{"formula": "La2Sb on β-Ga2O3(-201)", "xc": "ML-r2SCAN with HSE06 band edges", "remark": "this method failed a lab check", "electron barrier [eV]": -0.3}
{"formula": "non-crystalline HfLaZrSiOx (Hf:La:Zr:Si = 52:19:20:9)", "xc": "ML-r2SCAN+rVV10", "remark": "a learned potential made the glass", "Young's modulus [GPa]": 121}